A fitted model's guesses for materials that may not exist (not calculations)

* LiRh6In5 [C2/m]: ML-r²SCAN formation energy -0.53 eV/atom
* Sr3PdSc6B2 [R-3m]: ML-r²SCAN formation energy -0.20 eV/atom
* Cu3SnO5 [P6_3/mmc]: ML-r²SCAN formation energy -0.90 eV/atom
* LaNa2GaS4 [I-42m]: ML-HSE06+D3 formation energy -1.54 eV/atom
* C16H16Te2O3S [P-1]: ML-r²SCAN+rVV10 formation energy -0.11 eV/atom
* ScFeRh4 [F-43m]: ML-r²SCAN formation energy -0.36 eV/atom
* La4NbSb3O16 [Cmc2_1]: ML-r²SCAN+U formation energy -2.85 eV/atom
* Ba6Zn21In3BW4 [Pmmn]: ML-r²SCAN formation energy -0.13 eV/atom
* CaSnS2 [Pmc2_1]: ML-r²SCAN+rVV10 formation energy -1.44 eV/atom
* Sc5Ga3Rh [P2/c]: ML-r²SCAN formation energy -0.71 eV/atom
* LaNiIrGe2 [P4/nmm]: ML-r²SCAN formation energy -0.82 eV/atom
* LiBiO3 [R-3c]: ML-HSE06 formation energy -1.11 eV/atom